ML-r2SCAN+rVV10 gives As1 Pd2 Rb4 Sb1 in Amm2 (at 300 K) a cutoff frequency for 90% of the phonon heat transport of 83 cm-1.
ML-r2SCAN+rVV10 gives ordered Zn₀.₇₅Hg₀.₂₅Te in P4̄3m (at 300 K) a cutoff frequency for 90% of the phonon heat transport of 78 cm-1.
ML-r2SCAN+rVV10 predicts that Ca3 Se1 Te2 in P3̄m1 (at 300 K) has a cutoff frequency for 90% of the phonon heat transport of 110 cm-1.
ML-r²SCAN gives As3 Ca3 Ga1 in Pnma (at 300 K) a cutoff frequency for 90% of the phonon heat transport of 132 cm-1.
ML-r2SCAN+U+rVV10 gives Cl6 Mn1 Na2 in Fm3̄m (at 300 K) a cutoff frequency for 90% of the phonon heat transport of 130 cm-1.
ML-r2SCAN+U predicts that F5 Mg1 V1 in C2/m (at 300 K) has a cutoff frequency for 90% of the phonon heat transport of 313 cm-1.
ML-r²SCAN gives Ba4 Nb2 O12 Te1 in R3m (at 300 K) a cutoff frequency for 90% of the phonon heat transport of 196 cm-1.
ML-r2SCAN+U predicts that Cu2 F6 Zn1 in P4₂/mnm (at 300 K) has a cutoff frequency for 90% of the phonon heat transport of 200 cm-1.
ML-r²SCAN predicts that Ba6MoW2N9 in Ima2 (at 300 K) has a cutoff frequency for 90% of the phonon heat transport of 111 cm-1.
ML-r2SCAN+U gives F12 Gd1 La1 Na2 Zn2 in P1 (at 300 K) a cutoff frequency for 90% of the phonon heat transport of 181 cm-1.
ML-r2SCAN+rVV10 predicts that Sr2CaP2 in Cmc21 (at 300 K) has a cutoff frequency for 90% of the phonon heat transport of 132 cm-1.
ML-r2SCAN+U predicts that Dy1 H3 O7 Ru1 S1 in P2₁/m (at 300 K) has a cutoff frequency for 90% of the phonon heat transport of 182 cm-1.
ML-r²SCAN gives BaHfN2 in P4/nmm (at 300 K) a cutoff frequency for 90% of the phonon heat transport of 392 cm-1.
ML-r²SCAN predicts that SmErSc4GaSbO13 in P-1 (at 300 K) has a cutoff frequency for 90% of the phonon heat transport of 238 cm-1.
ML-r²SCAN gives Sr8TaNb3W2O24 in R3m (at 300 K) a cutoff frequency for 90% of the phonon heat transport of 274 cm-1.
ML-r²SCAN gives OsSbAs in P21/c (at 300 K) a cutoff frequency for 90% of the phonon heat transport of 150 cm-1.
ML-r²SCAN predicts that SrCd(SeO4)2 in R-3 (at 300 K) has a cutoff frequency for 90% of the phonon heat transport of 207 cm-1.
ML-r²SCAN predicts that Cu2MgO4 in Pbcm (at 300 K) has a cutoff frequency for 90% of the phonon heat transport of 244 cm-1.
ML-r²SCAN predicts that Ba1 O1 S1 Zn1 in Cmc2₁ (at 300 K) has a cutoff frequency for 90% of the phonon heat transport of 121 cm-1.
ML-r2SCAN+U+rVV10 predicts that F4 Pt1 in P2₁/c (at 300 K) has a cutoff frequency for 90% of the phonon heat transport of 114 cm-1.
ML-r²SCAN predicts that Ag1 Er1 Li1 S4 Tm1 in C2/c (at 300 K) has a cutoff frequency for 90% of the phonon heat transport of 151 cm-1.
ML-r²SCAN predicts that Ga2S3 in I41/amd (at 300 K) has a cutoff frequency for 90% of the phonon heat transport of 102 cm-1.
ML-r2SCAN+rVV10 gives Bi2 Te4 V1 in R3̄m (at 300 K) a cutoff frequency for 90% of the phonon heat transport of 73.7 cm-1.
ML-r²SCAN gives Cs2 Li2 O4 Sn1 in P1̄ (at 300 K) a cutoff frequency for 90% of the phonon heat transport of 179 cm-1.
ML-r2SCAN+U gives Fe1 La1 O6 Si1 V1 in P1̄ (at 300 K) a cutoff frequency for 90% of the phonon heat transport of 219 cm-1.
ML-r²SCAN gives Bi1 Mg2 O12 V3 in C2/c (at 300 K) a cutoff frequency for 90% of the phonon heat transport of 213 cm-1.
ML-r²SCAN predicts that BiSbO2F2 in Ccce (at 300 K) has a cutoff frequency for 90% of the phonon heat transport of 395 cm-1.
ML-r²SCAN gives Mo1 Nd2 O6 in C2/c (at 300 K) a cutoff frequency for 90% of the phonon heat transport of 202 cm-1.
ML-r2SCAN+U gives Dy1 H3 Ni1 O7 Se1 in Pnma (at 300 K) a cutoff frequency for 90% of the phonon heat transport of 164 cm-1.
ML-r²SCAN gives As1 Li1 O6 Te1 in P3̄1c (at 300 K) a cutoff frequency for 90% of the phonon heat transport of 252 cm-1.
ML-r²SCAN gives Be4 Co2 Mg4 Te11 in P2₁2₁2₁ (at 300 K) a cutoff frequency for 90% of the phonon heat transport of 76 cm-1.
ML-r²SCAN gives CsYZnTe3 in Pca21 (at 300 K) a cutoff frequency for 90% of the phonon heat transport of 86 cm-1.